According to ML-r²SCAN, tetragonal Al2GeS in I-42d has a Fröhlich polaron constant α of conduction electrons of 0.34.

At the ML-r²SCAN level, PbOS in P4/nmm shows a Fröhlich polaron constant α of conduction electrons of 1.3.

At the ML-r2SCAN+rVV10 and r2SCAN level, trigonal BaZn2S3 in P-3m1 shows a Fröhlich polaron constant α of conduction electrons of 1.6.

According to ML-r2SCAN+rVV10 and r2SCAN, rhombohedral Cs2Ag2TiPt4 in R3m has a Fröhlich polaron constant α of conduction electrons of 1.2.

According to ML-r²SCAN, rhombohedral LaSi2GaS6 in R3 has a Fröhlich polaron constant α of conduction electrons of 2.5.

According to ML-r²SCAN, Cr2(CN2)3 in P-3m1 has a Fröhlich polaron constant α of conduction electrons of 1.3.

At the ML-r²SCAN level, orthorhombic As2O5 in Pbam shows a Fröhlich polaron constant α of conduction electrons of 1.4.

According to ML-r²SCAN, tetragonal CaTh(AsO4)2 in I-4m2 has a Fröhlich polaron constant α of conduction electrons of 2.2.